{"compound": "SrO", "space_group": "Fm-3m", "system": "Sm on Sr's site", "method": "ML-r²SCAN with HSE06 band edges", "remark": "further charges may be stable; 4f levels left out", "trap level Et − Ev (+/0) [eV]": 4.8}
{"compound": "CsNiCl3-type cesium cadmium bromide", "system": "Y_Cs defect", "method": "ML-r²SCAN+rVV10 with HSE06 band edges", "remark": "further charges may be stable", "trap level Et − Ev (+/0) [eV]": 2.7}